Note: every value here is a machine-learned estimate of the named method's result; none was calculated or measured. Some random noise has been added.

As for the In2PV cluster in diamond cubic Si (Fd-3m), the total binding energy (neutral cluster relative to all its separate neutral parts, positive if bound) with ML-estimated HSE06 comes out at 5.4 eV.
The ML-estimated HSE06 result for the complex binding energy for neutral defects (energy cost of separating the pair) of a S dopant on a Te site neighboring a F dopant on a Te site (S(Te)–F(Te)) in zincblende CdTe (F-43m) is about 0.22 eV.
Note that the ML-estimated r2SCAN+rVV10 work of separation for a layer of Cr (110) on a substrate of NiGe (210) (MnP type) with 7.0 Ti atoms per square nanometre sandwiched between them (remark: this method has passed no lab check, and failed one on pairs that react) is 3.9 J m⁻².
If you need the binding energy of the added interstitial for the vacancy-centred Zn3V cluster in diamond cubic Si (Fd-3m, No. 227) after capturing a single N interstitial (remark: all defects neutral), ML-estimated HSE06 gives about 3.05 eV.
Here the Eb for neutral pair from neutral constituents (energy released on pairing) for the B–As complex (B_Y–As_O) in cubic Y₂O₃ is given by ML-estimated HSE06 as 1.93 eV.
The ML-estimated HSE06 prediction for the incremental interstitial binding energy of Si containing the H_i defect attached to the dopant-decorated vacancy Ga3V (remark: all defects neutral) is 2.0 eV.
The ML-estimated HSE06 result for the capture energy (drop in energy on adding one neutral interstitial to the neutral cluster) of an extra Pt atom between lattice sites attached to a vacancy decorated with three As on adjacent substitutional sites in diamond-cubic germanium is 3.0 eV.
The ML-estimated r2SCAN prediction for the dopant segregation energy (best interface site relative to the semiconductor interior, negative if the interface is preferred) of an interstitial Pd atom placed at the SiO2-on-SiGe3 (001) interface (remark: an idealized interface; a learned potential made the glass) is -1.4 eV.
System: As on the Ge sublattice at the interface of Ge (100) with an overlayer of Eu (remark: an idealized interface); functional: ML-estimated r2SCAN; interfacial segregation energy (energy at the preferred interface site, taking the semiconductor interior as zero): -1.9 eV.
The binding energy Eb (neutral defects, energy released on pairing) that ML-estimated HSE06 assigns to a complex of F on the O site and N on the O site in monoclinic HfO2 is 3.9 eV.
Applied to a single C atom replacing Si at the interface that Si (110) forms with Ir2Si (remark: an idealized interface), ML-estimated r2SCAN gives the energy of segregation (dopant at the optimal interface site minus dopant in the semiconductor) as about -0.4 eV.
For reference, the ML-estimated HSE06 binding energy (positive if they attract) (between neutral defects) for a nearest-neighbor Pd_Si–In_Ge pair in zinc-blende Si₀.₅Ge₀.₅ (ordered arrangement of the alloy atoms) is 0.6 eV.
ML-estimated HSE06 puts the binding energy E_b for neutral defects (energy released on pairing) for substitutional zinc neighboring substitutional palladium in Si at 1.1 eV.
Evaluating the pairing energy (neutral pair from neutral constituents, positive means attraction) for the Zr_Mo–v_S complex in 2H-moly disulfide with ML-estimated HSE06 gives 1.00 eV.
The ML-estimated HSE06 functional places the complex binding energy (positive if bound) for neutral pair from neutral constituents for interstitial Nb next to interstitial S in zinc-blende SiGe (F-43m, an ordered alloy) at about 0.8 eV.
For the work of separation (relaxed, with the impurity staying on whichever surface gives the lower energy) of a film of Ag (111) on TiN (110) (rock salt type) with a sheet density of 1.1e15 H atoms per cm² at the interface (remark: this method has passed no lab check, and failed one on pairs that react), ML-estimated r2SCAN+rVV10 yields 1.17 J m⁻².
